Neural-network predictions for possibly hypothetical materials (not simulated directly)

CoNbW metallic glass (atomic ratio Co:Nb:W = 78:20:2) was studied in ML-r2SCAN (remark: a learned potential made the glass; the modulus is about 15% above a fully relaxed glass's), where its elastic modulus equals 160 GPa.
Within ML-r2SCAN+rVV10, a-GeSiTeS (atomic ratio Ge:Si:Te:S = 20:7:39:34) (remark: a learned potential made the glass) is found to have an elastic modulus of 18 GPa.